Learned estimates of DFT results for known or invented materials.

According to an ML model of a dielectric-dependent hybrid + SOC, the interface of β-(InxGa1−x)2O3 (x = 0.125) with β-(AlxGa1−x)2O3 (x = 0.625) grown on β-Ga2O3(−201) (remark: this method failed a lab check) has a ΔE_c (second layer relative to the first layer) of 1.1 eV.
According to an ML model of a dielectric-dependent hybrid + SOC, K0.5Ag0.5TaO3/PbHf0.5Ti0.5O3 on KSbO3(001) (remark: this method failed a lab check) has a ΔE_c (second layer relative to the first layer) of 0.4 eV.
At the ML model of a dielectric-dependent hybrid + SOC level, the interface of BaTiO3 with CaZrxTi1−xO3 (x = 0.5) grown on Ba0.5Pb0.5TiO3(001) (remark: this method failed a lab check) shows a ΔE_c (second layer relative to the first layer) of 1.0 eV.
According to an ML model of a dielectric-dependent hybrid + SOC, the interface of BaSnxGe1−xO3 (x = 0.75) with SrZrO3 grown on PbSnO3(001) (remark: this method failed a lab check) has a ΔE_c (second layer relative to the first layer) of 3.3 eV.
According to an ML model of a dielectric-dependent hybrid + SOC, the interface of LaAlxIn1−xO3 (x = 0.25) with SrxPb1−xTiO3 (x = 0.5) grown on KTa0.25Nb0.75O3(001) (remark: this method failed a lab check) has a ΔE_c (second layer relative to the first layer) of -2.0 eV.
According to an ML model of a dielectric-dependent hybrid + SOC, the interface of β-AlxIn1−xGaO3 (x = 0.75) with β-AlGaO3 grown on β-Al0.75Ga1.25O3(001) (remark: this method failed a lab check) has a ΔE_c (second layer relative to the first layer) of 0.5 eV.
At the ML model of a dielectric-dependent hybrid + SOC level, the interface of BiAlxLu1−xO3 (x = 0.5) with BaxPb1−xSnO3 (x = 0.5) grown on SrTiO3(001) (remark: this method failed a lab check) shows a ΔE_c (second layer relative to the first layer) of -0.8 eV.
According to an ML model of a dielectric-dependent hybrid + SOC, the interface of K0.5Na0.5Ta0.25Nb0.75O3 with KxAg1−xTaO3 (x = 0.5) grown on KTaO3(001) (remark: this method failed a lab check) has a ΔE_c (second layer relative to the first layer) of 0.6 eV.
According to an ML model of a dielectric-dependent hybrid + SOC, the interface of KxAg1−xTaO3 (x = 0.5) with LaAlxY1−xO3 (x = 0.75) grown on BaTiO3(001) (remark: this method failed a lab check) has a ΔE_c (second layer relative to the first layer) of 2.5 eV.
At the ML model of a dielectric-dependent hybrid + SOC level, the interface of β-(InxGa1−x)2O3 (x = 0.125) with β-Al1.25In0.25Ga0.5O3 grown on β-AlIn0.5Ga0.5O3(010) (remark: this method failed a lab check) shows a ΔE_c (second layer relative to the first layer) of 0.9 eV.
At the ML model of a dielectric-dependent hybrid + SOC level, the interface of LaxY1−xGaO3 (x = 0.5) with Sr0.5Ca0.5Zr0.5Hf0.5O3 grown on Ba0.5Sr0.5ZrO3(001) (remark: this method failed a lab check) shows a ΔE_c (second layer relative to the first layer) of 0.5 eV.
According to an ML model of a dielectric-dependent hybrid + SOC, the interface of PbSnxTi1−xO3 (x = 0.75) with SrSnO3 grown on KTa0.75Sb0.25O3(001) (remark: this method failed a lab check) has a ΔE_c (second layer relative to the first layer) of -0.1 eV.
At the ML model of a dielectric-dependent hybrid + SOC level, KNbO3/KTa0.5Sb0.5O3 on LaAlO3(001) (remark: this method failed a lab check) shows a ΔE_c (second layer relative to the first layer) of 2.1 eV.
At the ML model of a dielectric-dependent hybrid + SOC level, β-Al1.25Ga0.75O3/β-Al0.75In0.25GaO3 on β-In0.25Ga1.75O3(−201) (remark: this method failed a lab check) shows a ΔE_c (second layer relative to the first layer) of -0.4 eV.
According to an ML model of a dielectric-dependent hybrid + SOC, β-AlGaO3/β-AlIn0.25Ga0.75O3 on β-Al0.5Ga1.5O3(−201) (remark: this method failed a lab check) has a ΔE_c (second layer relative to the first layer) of -0.2 eV.
At the ML model of a dielectric-dependent hybrid + SOC level, the interface of β-Al0.75In0.5Ga0.75O3 with β-AlGaO3 grown on β-Al0.25Ga1.75O3(001) (remark: this method failed a lab check) shows a ΔE_c (second layer relative to the first layer) of 0.9 eV.
At the ML model of a dielectric-dependent hybrid + SOC level, the interface of PbTiO3 with PbHfO3 grown on LSAT(001) (remark: this method failed a lab check) shows a ΔE_c (second layer relative to the first layer) of 0.5 eV.
At the ML model of a dielectric-dependent hybrid + SOC level, KTaO3/Ba0.5Sr0.5Sn0.75Ge0.25O3 on SrZrO3(001) (remark: this method failed a lab check) shows a ΔE_c (second layer relative to the first layer) of -0.9 eV.
According to an ML model of a dielectric-dependent hybrid + SOC, the interface of β-(AlxGa1−x)2O3 (x = 0.375) with β-Al0.25In0.5Ga1.25O3 grown on β-AlIn0.25Ga0.75O3(001) (remark: this method failed a lab check) has a ΔE_c (second layer relative to the first layer) of -0.9 eV.
At the ML model of a dielectric-dependent hybrid + SOC level, KTa0.5Nb0.5O3/NaSbO3 on LaAl0.75Lu0.25O3(001) (remark: this method failed a lab check) shows a ΔE_c (second layer relative to the first layer) of -0.6 eV.
At the ML model of a dielectric-dependent hybrid + SOC level, the interface of NaSbO3 with AgTaxNb1−xO3 (x = 0.25) grown on KTaO3(001) (remark: this method failed a lab check) shows a ΔE_c (second layer relative to the first layer) of 0.8 eV.
At the ML model of a dielectric-dependent hybrid + SOC level, the interface of PbTiO3 with LaxY1−xScO3 (x = 0.5) grown on LaScO3(001) (remark: this method failed a lab check) shows a ΔE_c (second layer relative to the first layer) of 2.8 eV.
At the ML model of a dielectric-dependent hybrid + SOC level, the interface of CaZrxSn1−xO3 (x = 0.75) with Sr0.5Pb0.5Hf0.75Ti0.25O3 grown on NaNbO3(001) (remark: this method failed a lab check) shows a ΔE_c (second layer relative to the first layer) of -1.7 eV.
According to an ML model of a dielectric-dependent hybrid + SOC, the interface of PbSnO3 with KTaxSb1−xO3 (x = 0.5) grown on KTa0.75Sb0.25O3(001) (remark: this method failed a lab check) has a ΔE_c (second layer relative to the first layer) of 0.9 eV.